In place of calculations or measurements, all entries below give a machine-learned model's estimate of what the named method would yield. Some random noise has been added.

Within ML-HSE06, the pair binding strength (energy by which the neutral pair lies below its separate neutral constituents) for the nearest-neighbour configuration of a single C adatom and F substituting for Se in ML WSe₂ comes to 3.38 eV.
For the binding energy Eb for neutral pair from neutral constituents (positive means attraction) for the arsenic-platinum pair (As_Sb–Ptᵢ) in GaSb, the ML-HSE06 value is 0.43 eV.
Note that the ML-HSE06 binding energy (positive if they attract) (between neutral defects) for a hydrogen–nitrogen defect pair (H_{Sb}–N_{Sb}) in gallium antimonide (GaSb) is about 0.4 eV.
The table lists the ML-HSE06 binding energy E$_b$ for neutral pair from neutral constituents (energy cost of separating the pair) for the (Ge$_{Zn}$ + Cd$_{Zn}$) complex in cubic ZnSe as about 0.85 eV.
What does ML-HSE06 give for the pair binding energy for neutral pair from neutral constituents (energy cost of separating the pair) of the Fe-Co pair (Fe(i)–Co(i)) in indium gallium zinc oxide (P2/m, #10, ordered alloy)? 0.5 eV.
Based on ML-r²SCAN, the relaxed separation work (lower of the values for leaving the impurity on the film or on the substrate) for an overlayer of Cr (110) on Ni₂Si (100) (Co2Si structure) with O at 10.6 atoms per nm² at the buried interface (remark: not checked against measurements) is estimated at about 1.1 J m⁻².
Note on B in an interstitial position next to As replacing O (B_{i}–As_{O}) in o-HfO2 (Pca2_1): binding energy (positive if they attract) (between neutral defects) with ML-HSE06 is 3.7 eV.
The table lists the ML-HSE06 pairing energy (positive means attraction) for neutral pair from neutral constituents for Sb on Sr's site next to Sc on Sr's site in tetragonal SrTiO3 (I4/mcm) as 0.2 eV.
When Si on a host lattice site located at the Ge (111)/Y₅Ge₃ (Mn5Si3 type) boundary (remark: an idealized interface) is treated with ML-r²SCAN, the dopant segregation energy (best interface site relative to the semiconductor interior, negative if the interface is preferred) is -0.2 eV.
For Pt₂Ge on Si (100) with one Mg atom in place of a host Si atom at the interface (remark: an idealized interface), ML-r²SCAN gives the segregation energy (energy change on moving the dopant from inside the semiconductor to its most stable interface site) as about -4.20 eV.
System: a single Se atom replacing Ge at the junction of Cd (hcp) and Ge (100) (remark: an idealized interface); functional: ML-r²SCAN; energy of segregation (dopant at the optimal interface site minus dopant in the semiconductor): -2.21 eV.
Turning to an interface holding 12.2 atoms of N per square nanometre between Au (001) and Ta₂B (101) (CuAl2 structure) (remark: this method has passed no lab check, and failed one on pairs that react), the ML-r2SCAN+rVV10 film-substrate work of separation (including relaxation, with the impurity remaining on the surface where it is more stable) amounts to 0.9 J m⁻².
System: a complex of an interstitial Pt atom and an interstitial Pd atom in α-tin(II) oxide; functional: ML-HSE06; E$_{bind}$ (neutral defects, positive if bound): 1.2 eV.
Q: What is the ML-HSE06 binding energy (positive if they attract) (between neutral defects) for interstitial Al next to interstitial Cu in rhombohedral LaAlO3 (R-3c)? A: -0.13 eV.
For a vacancy decorated with two C on adjacent substitutional sites in elemental silicon-I with one Co atom in an interstitial position attached, ML-HSE06 gives the trapping energy (energy released when the neutral cluster binds one more neutral interstitial) as 3.2 eV.
The ML-HSE06 number for the pairing energy (energy cost of separating the pair) for neutral pair from neutral constituents of an arsenic–magnesium defect pair (As$_{Ge}$–Mg$_{Ge}$) in Ge is 2.0 eV.
Evaluating the solute segregation energy (energy with the dopant at its preferred interface site less that with it in the semiconductor) for Cu at an interstitial site at the interface of Si (111) with an overlayer of Sc₂Pt (relaxed from COD 2106085) (remark: an idealized interface) with ML-r²SCAN gives -0.68 eV.
